Formula & Space group & System & Theory & Remark & Result \\
\hline
Pt$_2$SnSb & P$\bar{6}$m2 & - & ML-HSE & - & estimated band gap 0.00 eV \\
interface between Ti$_3$Pt$_5$ and gallium phosphide (110) & - & - & ML-r²SCAN with HSE06 band edges & this method failed a lab check & n-SBH 1.17 eV \\
CuGa$_2$Se$_4$ & I$\bar{4}$2m & - & ML-r²SCAN & - & resistivity ρ at 300 K 52 μΩ-cm \\
ordered Cs$_{0.5}$K$_{0.5}$BH$_4$ & R$\bar{3}$m & - & ML-r²SCAN & - & ΔH$_f$ -0.43 eV/atom \\
ZrRe$_3$TeN$_{10}$ & Amm2 & - & ML-r²SCAN & - & ΔH$_f$ -0.15 eV/atom \\
CaRu(PO$_4$)$_2$ & C2/m & - & ML-r²SCAN & - & CBM effective mass 10.9 m0 \\
Ca3BeZnIn2Si2P8 & C2221 & - & ML-HSEsol & without LO-TO splitting & highest-frequency Γ mode without LO–TO splitting 556 1/cm \\
(010) TlLu$_2$CuS$_4$ surface & Cmcm & - & ML-r²SCAN & - & IP 4.06 eV \\
Li$_3$ScCo$_2$Zr$_2$N$_6$ & Cm & - & ML-r²SCAN & - & ΔH$_f$ -1.09 eV/atom \\
Cu$_2$CdO$_4$ & I4$_1$/a & - & ML-HSE & - & optical permittivity ε$_{opt}$ 7.39 \\
Sc3CoC4 on InAs(110) & - & - & ML-r²SCAN & - & specific interfacial energy -0.13 J m⁻² \\
BaSrGe3 & Cmmm & (041) surface & ML-r²SCAN & - & work function 2.76 eV \\
Ga$_{0.6875}$In$_{0.3125}$Sb/In$_{0.5625}$Al$_{0.3125}$Ga$_{0.125}$As heterostructure grown on GaAs(001) & - & - & ML-HSE06 + SOC & this method failed a lab check & conduction-band edge of In$_{0.5625}$Al$_{0.3125}$Ga$_{0.125}$As above that of In$_{0.3125}$Ga$_{0.6875}$Sb -0.08 eV \\
(011) ordered Ta$_{0.5}$Nb$_{0.5}$VNi surface & Amm2 & - & ML-r²SCAN & - & work function 4.11 eV \\
Al$_2$NiHgPF$_7$ & P2$_1$/c & - & ML-r²SCAN & without LO-TO splitting & highest-frequency Γ mode without LO–TO splitting 731 1/cm \\
hafnium oxide with a Sb$_3$W overlayer & - & - & ML-r²SCAN & a learned potential made the glass; this method failed a lab check & effective metal work function 4.66 eV \\
La$_2$PdZrO$_6$ & C2 & palladium antisite on the lanthanum site (Pd$_{La}$), at the defect's most favorable μ limit & ML-r²SCAN with HSE06 band edges & further charges may be stable & formation energy for E$_F$ in the middle of the band gap 1.61 eV \\
melt-quenched amorphous AlSiBON (25 at.% Al, 16.3 at.% Si, 2.6 at.% B, 20.2 at.% O and 35.9 at.% N) & - & - & ML-r²SCAN+rVV10 & a learned potential made the glass & ΔE$_{form}$ -1.84 eV/atom \\
Tl4UPu3S8 & R-3m & - & ML-r²SCAN+rVV10 & - & ΔH$_f$ -1.50 eV/atom \\
Hf$_4$NbHPd$_7$ & P4/mmm & - & ML-r²SCAN & - & Drude plasma energy ħΩ_p 4.24 eV \\
interface between scandium monosilicide and InGaAs$_2$(110) & - & - & ML-r²SCAN & - & specific interfacial energy -0.16 J m⁻² \\
NaNO$_3$ & P2$_1$2$_1$2 & - & ML-r²SCAN & - & CBM effective mass 4.8 m0 \\
melt-quenched amorphous SiZrON (20.6 at.% Si, 19 at.% Zr, 22.3 at.% O and 38 at.% N) & - & - & ML-r²SCAN & a learned potential made the glass & static dielectric constant 17.1 \\
Zr$_4$BeB$_7$ & Cmm2 & - & ML-r²SCAN, from the Fermi surface & - & average unscreened plasma frequency 4.21 eV \\
melt-quenched amorphous silicon lanthanum magnesium oxide (La/(Si+La+Mg) = 0.23, Mg/(Si+La+Mg) = 0.06) & - & - & an ML model of a learned potential & - & specific mass 3.27 g/cc \\
melt-quenched amorphous S-Ge-Se-Sb (15 at.% Ge, 6 at.% Se and 5 at.% Sb, balance S) & - & - & an ML model of a learned potential & - & specific mass 2.59 g/cc \\
SrTi2Ge5 & I4/mcm & - & ML-r²SCAN+rVV10, quasi-harmonic to first order & - & mean linear thermal expansion coefficient at 300 K from r2SCAN 14.1 10⁻⁶/K \\
Fe$_4$Bi$_5$Ag & P4/mmm & - & ML-r²SCAN & - & Drude plasma energy ħΩ_p 3.77 eV \\
(11$\bar{2}$0) SrTi(GaO$_3$)$_2$ surface & R$\bar{3}$ & from the bulk band edges & ML-HSE & - & IP 7.88 eV \\
GdCoIn$_5$ & P4/mmm & - & ML-r²SCAN & - & ΔH$_f$ -0.32 eV/atom \\
Ca2Sn3Bi2S8 & P-6 & interstitial Bi, in the growth that favours it most & ML-r²SCAN+rVV10 with HSE06 band edges & further charges may be stable & formation energy for E$_F$ in the middle of the band gap 1.59 eV \\
HfMoO$_5$ & P$\bar{1}$ & - & ML-r²SCAN+rVV10 & - & ΔH$_f$ -2.81 eV/atom \\